ML estimates for materials that may not exist.

compound, symmetry, functional, remark, result
Ni2PtSi, P4/mmm, ML-r2SCAN, -, B0 243 GPa
Ge(100)–LaIr2 interface, -, ML-r2SCAN with HSE06 band edges, this method failed a lab check, electron injection barrier 0.4 eV